A fitted model's guesses for known or invented materials.

| crystal | space group | theory | αV/3 at 300 K [10⁻⁶/K] |
|---|---|---|---|
| PdAs | R-3m | ML-r2SCAN | 10.6 |